# Machine-learning estimates for real and hypothetical materials (not calculations)

C6H12N5LiO5 (space group P-1) by ML-r²SCAN+rVV10 -> me* 7 m_e